ML-r²SCAN+rVV10 predicts that Cu2ZnSiS4 (space group I-4) has a modulus of rigidity (G) of 39.1 GPa. ML-r2SCAN predicts that CaPdTe (space group P-6m2) has a modulus of rigidity (G) of 21.8 GPa. ML-r2SCAN gives Co₃Ni₂Pt₂ (space group C2/m) a modulus of rigidity (G) of 90 GPa. ML-r2SCAN gives AgGa₃Pd₂Y₃ (space group Cm) a modulus of rigidity (G) of 39.8 GPa. ML-r²SCAN+rVV10 gives NbVO5 (space group P212121) a modulus of rigidity (G) of 37.7 GPa. ML-r²SCAN+rVV10 gives La₅Ni (space group C2/m) a modulus of rigidity (G) of 15.3 GPa. ML-r²SCAN+rVV10 predicts that P₂Si₄Zn (space group I4₁/amd) has a modulus of rigidity (G) of 58 GPa. ML-r2SCAN predicts that Ba₂Co₂O₁₅Sb₂Sc₄ (space group I-4m2) has a modulus of rigidity (G) of 69 GPa.